Output of a DFT surrogate for possibly hypothetical materials.

The (001) surface of Sn3Cd3H3O5F5 (P1) was studied in ML-r2SCAN+rVV10, where its ionization potential equals 6.11 eV.
Within ML-r2SCAN+rVV10, the (10-10) surface of BaBr2 (P-62m) is found to have an ionization potential of 6.62 eV.